amorphous Si0.56Sc0.44O1.78 / ML-DFT (r2SCAN) (remark: a learned potential made the glass) / estimated gap with tail states 4.30 eV
Zr3Ge12Sb16Os3Pt4 (P-1) / ML-hybrid DFT (HSE06) / estimated band gap 0.38 eV
I4mm BaSrTi2O6 (100) [perovskite (110)]/I4/mmm Rb2HgO2 (001) heterojunction, lattice match 2 / ML-r2SCAN+rVV10 with HSE06 band edges / valence offset (film less substrate) -1.99 eV
tetragonal Na2CuSbS4 (I-4), (102) surface, from the bulk band edges / ML-DFT (r2SCAN) / ionization energy 5.15 eV
Ru (P63/mmc), dilute Cu solute / ML-DFT (r2SCAN) / heat of solution from its element 0.90 eV
amorphous Ti0.64Te0.36O2 / ML-r2SCAN with HSE06's shift (remark: a learned potential made the glass; this method failed a lab check) / estimated Tauc gap 3.66 eV
Ge/AlGaAs (Al fraction 0.6875) heterojunction grown on InP(001) / ML-HSE06 with spin–orbit coupling (remark: this method failed a lab check) / hole barrier from the first layer into the second 0.92 eV
Ag (001) in contact with V-ended SrVO3 (001) / ML-r2SCAN+rVV10 (remark: this method failed a lab check) / work of separation 0.97 J/m²
SnTi3O8 (Immm), interstitial Ti / ML-hybrid DFT (HSE06) (remark: further charges may be stable) / transition level above valence band (+1/0) 3.29 eV
monoclinic strontium magnesium hydride Sr2Mg3H10 (C2/m) / ML-DFT (r2SCAN) / static dielectric constant 12.7
Zn4HfN4 (I213) / ML-r2SCAN, quasi-harmonic to first order / mean linear thermal expansion at 300 K by r2SCAN 8.3 10⁻⁶/K
cubic Zr-Au-In compound ZrAuIn (F-43m), Ce_{In} / ML-r2SCAN with HSE06 band edges (remark: further charges may be stable) / transition level above valence band (+1/0) 0.28 eV